Read every value below as a machine-learned estimate of what the stated method would give, not as a calculation or measurement. Some random noise has been added.

With the ML-predicted r2SCAN functional, the energy of segregation (dopant at the optimal interface site minus dopant in the semiconductor) for oxygen at an interstitial site at the interface between YAs (rock salt) and SiGe(001) (remark: an idealized interface) works out to -1.3 eV.
The ML-predicted r2SCAN result for the segregation energy (dopant energy at the best interface site minus that inside the semiconductor) of one sodium atom in an interstitial position at the boundary between Ge(001) and a film of GdSi2 (remark: an idealized interface) is about -1.38 eV.
With exchange and correlation described by ML-predicted r2SCAN, the interface segregation energy (lowest-energy interface site minus semiconductor bulk site) for the hydrogen interstitial at the interface between Yb and Ge(111) (remark: an idealized interface) is -2.04 eV.
We consider zirconium at an interstitial site where Er (hcp) meets Si(111) (remark: an idealized interface), for which the ML-predicted r2SCAN segregation energy per atom (most stable interface position minus a position inside the semiconductor) is about -0.63 eV.
With ML-predicted r2SCAN, the best-site segregation energy (interface minus semiconductor interior) for Sb (arsenic type) on SiGe(110) with the Nb_i defect at the interface (remark: an idealized interface) is -1.31 eV.
The value we adopt for the ML-predicted r2SCAN interfacial segregation energy (energy at the preferred interface site, taking the semiconductor interior as zero) of the Ta_i defect located at the Si(111)/Ti3Ga boundary (remark: an idealized interface) is -3.62 eV.
The ML-predicted r2SCAN value of the interfacial segregation energy for the Be_Ge substitutional defect at the interface that Ge(111) forms with PdSi (remark: an idealized interface) is -0.63 eV.
Within the ML-predicted r2SCAN approximation, the dopant segregation energy (positive if the dopant prefers the semiconductor interior to every interface site) for the zinc interstitial at the buried interface of V3Ge-covered Si(110) (remark: an idealized interface) takes the value -2.50 eV.
In the ML-predicted r2SCAN description of an interstitial manganese atom at the boundary between Si(110) and a film of ZrC (remark: an idealized interface), the segregation energy (energy change on moving the dopant from inside the semiconductor to its most stable interface site) is -1.40 eV.
For the interface segregation energy (referenced to the dopant inside the semiconductor, negative if the best interface site attracts it) of the manganese interstitial at the junction of Zn and Si(110) (remark: an idealized interface), ML-predicted r2SCAN yields -0.81 eV.
Within the ML-predicted r2SCAN approximation, the dopant segregation energy (best interface site relative to the semiconductor interior, negative if the interface is preferred) for an interface between TiPdGe and SiGe(001) containing tungsten at an interstitial site (remark: an idealized interface) takes the value about -2.3 eV.
Turning to platinum at an interstitial site at the boundary between Si(111) and a film of Ag3Sb (remark: an idealized interface), the ML-predicted r2SCAN interfacial dopant segregation energy amounts to about -1.2 eV.
Entry for the ErSi (CrB type)/Ge(001) interface with the carbon interstitial (remark: an idealized interface): ML-predicted r2SCAN minimum segregation energy (interface minus semiconductor interior, at the most favourable site) = -2.5 eV.
ML-predicted r2SCAN | the Ti3Sb/Si(001) heterointerface hosting zinc at an interstitial site (remark: an idealized interface) | bulk-to-interface segregation energy | about -1.3 eV
Density functional theory with ML-predicted r2SCAN puts the interface segregation energy (lowest-energy interface site minus semiconductor bulk site) for interstitial manganese at the junction of amorphous Si0.6Ca0.4O1.16N0.29 and SiGe(001) (remark: an idealized interface; a learned potential made the glass) at about 0.38 eV.
In ML-predicted r2SCAN, the energy of segregation (dopant at the optimal interface site minus dopant in the semiconductor) associated with a single fluorine interstitial at the interface of Er3Si5 on Ge(001) (remark: an idealized interface) is -3.6 eV.
